Machine-learning estimates, not calculations

crystal	functional	remark	work of separation [J/m²]
Ir(001) on a Si-terminated V$_{3}$Si(111) (A15 structure) substrate	ML-predicted r²SCAN+rVV10	this method has passed no lab check, and failed one on pairs that react	5.8
film of Pnma CoB(001) on Pm$\bar{3}$m LaSn$_{3}$(111)	ML-predicted r²SCAN+rVV10	-	2.8
film of I4/mcm Ta$_{2}$Si(112) on P6$_{2}$22 NbSi$_{2}$(0001)	ML-predicted r²SCAN+rVV10	-	4.4
P21212 Pd7Se4(100) on P21/m TaSe3(001)	ML-predicted r²SCAN+rVV10	-	1.18
film of I4$_{1}$/a SrZnF$_{4}$(112) on P6$_{3}$/m Si$_{3}$N$_{4}$(10$\bar{1}$0)	ML-predicted r²SCAN+rVV10	-	2.03
film of Fm$\bar{3}$m PbSe(100) on Fm$\bar{3}$m GeTe(111)	ML-predicted r²SCAN+rVV10	-	0.36
P63/mmc Hf(10-11) on I4/mmm NbPd3(001)	ML-predicted r²SCAN+rVV10	-	4.8
film of P4/mmm CoPt(100) on C2/c GdNbO$_{4}$(010)	ML-predicted r²SCAN+rVV10	this method failed a lab check: work of separation	1.38
film of Pm$\bar{3}$m SrTl(110) on P4/mmm BaNb$_{7}$O$_{9}$(001)	ML-predicted r²SCAN+rVV10	-	1.09
film of I$\bar{4}$ Ni$_{3}$P(100) on F$\bar{4}$3m ZnTe(110)	ML-predicted r²SCAN+rVV10	this method failed a lab check: work of separation	1.27
I41/amd NbBO4(100) on P42/mnm GeO2(110)	ML-predicted r²SCAN+rVV10	-	0.71
Cmcm SrSn(010) on Pnma Cr3C(001)	ML-predicted r²SCAN+rVV10	-	2.13
film of Pnma IrGe(001) on I4/mmm NbPd$_{3}$(112)	ML-predicted r²SCAN+rVV10	-	3.4
film of F$\bar{4}$3m YPtSb(110) on P4$_{2}$/mnm SnO$_{2}$(110)	ML-predicted r²SCAN+rVV10	-	2.07
film of Pm$\bar{3}$m SmRh(110) on Cmce LaOS(201)	ML-predicted r²SCAN+rVV10	this method failed a lab check: work of separation	2.08
film of P$\bar{3}$m1 CaZn$_{2}$As$_{2}$(0001) on Immm CsO(010)	ML-predicted r²SCAN+rVV10	-	0.78